Estimates for ideal, clean interfaces

At the ML-r²SCAN+rVV10 level, TiH$_2$(101) [I4/mmm]/Mo$_2$N(100) [I4$_1$/amd] shows a work of separation of 2.8 J/m².

According to ML-r²SCAN+rVV10, P63/mmc La(0001) on P21/m Nb2Se3(10-1) has a work of separation of 1.8 J/m².

At the ML-r²SCAN+rVV10 level, Pnma SrNbO3(101) on Fm-3m NaBr(100) (remark: this method failed a lab check: work of separation) shows a work of separation of 1 J/m².

At the ML-r²SCAN+rVV10 level, LaB$_6$(111) [Pm$\bar{3}$m]/CaTi$_2$O$_4$(010) [Cmcm] shows a work of separation of 1.7 J/m².

According to ML-r²SCAN+rVV10, Li$_2$O(111) [Fm$\bar{3}$m]/NaLuS$_2$(10$\bar{1}$4) [R$\bar{3}$m] has a work of separation of 0.6 J/m².

At the ML-r²SCAN+rVV10 level, Pm-3m FeCo(110) on Pmc21 ScAlN2(110) [wurtzite (10-10)] (remark: this method failed a lab check: work of separation) shows a work of separation of 2.2 J/m².

At the ML-r²SCAN+rVV10 level, Im-3m W(110) on Pm-3m FeNi3(100) shows a work of separation of 6.1 J/m².

At the ML-r²SCAN+rVV10 level, Fm-3m HoS(100) on Pm-3m ZrRu(110) shows a work of separation of 2.2 J/m².

At the ML-r²SCAN+rVV10 level, Pm-3m VIr3(110) on Pnna BiTaO4(010) (remark: this method failed a lab check: work of separation) shows a work of separation of 1.7 J/m².

According to ML-r²SCAN+rVV10, Ge(110) [Fd$\bar{3}$m]/SrSnO$_3$(001) [Pnma] has a work of separation of 1.7 J/m².

According to ML-r²SCAN+rVV10, I-42m Cu2ZnGeS4(001) on Pnma Sn2S3(001) has a work of separation of 0.4 J/m².

At the ML-r²SCAN+rVV10 level, R-3m PdCoO2(0001) on P-3m1 Sc2C(0001) shows a work of separation of 6.4 J/m².

At the ML-r²SCAN+rVV10 level, P-3m1 NiTe2(0001) on C2/m TaTe2(20-1) shows a work of separation of 0.4 J/m².

According to ML-r²SCAN+rVV10, P63/mmc Hf3Al3C5(0001) on I41/amd BaCu2O2(001) (remark: this method failed a lab check: work of separation) has a work of separation of 2.3 J/m².

At the ML-r²SCAN+rVV10 level, Pm-3m TbZn(100) on Pm-3m PrHg(110) shows a work of separation of 2.4 J/m².

At the ML-r²SCAN+rVV10 level, Im-3m W(100) on Pm-3m LaZn(110) shows a work of separation of 3.8 J/m².